# Properties predicted by machine learning for materials that may not exist (not first-principles results)

ML-r2SCAN and r2SCAN+rVV10 predicts that MoW2Se3S3 in Fmmm, no. 69 has an electronic dielectric constant of 11.3.
ML-DFT-r2SCAN gives Sr2MgC6O6N6 in R-3, no. 148 an electronic dielectric constant of 3.24.
ML-DFT-HSE06 predicts that NdBe2BN3H in C2221 has an electronic dielectric constant of 5.03.
ML-DFT-HSE06 gives HoInO3 in Aem2, no. 39 an electronic dielectric constant of 3.89.
ML-DFT-r2SCAN predicts that Ca6Al4Ga2O15 in Pnma, no. 62 has a high-frequency dielectric constant ε∞ (r2SCAN) of 3.19.
ML-DFT-r2SCAN predicts that Ba3WO6 in R-3, no. 148 has a high-frequency dielectric constant ε∞ (r2SCAN) of 3.90.
ML-DFT-r2SCAN gives Li2MgGeO4 in Pc, no. 7 a high-frequency dielectric constant ε∞ (r2SCAN) of 2.80.
ML-r2SCAN and r2SCAN+rVV10 gives Li2YScTe4 in R-3m an electronic dielectric constant of 8.1.
ML-DFT-HSE06 gives Cs2Pd3SnSe6 in R-3m an electronic dielectric constant of 7.18.
ML-DFT-HSE06 gives La2AtBr5 in P42/mmc, no. 131 an electronic dielectric constant of 4.30.
ML-DFT-r2SCAN gives CsBiSBr2 in Cmcm, no. 63 a high-frequency dielectric constant ε∞ (r2SCAN) of 4.88.
ML-DFT-r2SCAN gives AgMg2AlSe4 in Pmn21, no. 31 a high-frequency dielectric constant ε∞ (r2SCAN) of 5.01.
ML-PBEsol+U, on the structure from r2SCAN+U predicts that Ca4CoMo2O11 in Ima2, no. 46 has an electronic dielectric constant of 5.66.
ML-r2SCAN and HSE06 predicts that Hg3TeS2 in C2, no. 5 has an electronic dielectric constant of 8.1.
ML-DFT-r2SCAN gives Ca4Si2H2O9 in Pnma, no. 62 an electronic dielectric constant of 2.79.
ML-DFT-r2SCAN gives Ag4MgBeSi2Se8 in P-4, no. 81 a high-frequency dielectric constant ε∞ (r2SCAN) of 6.55.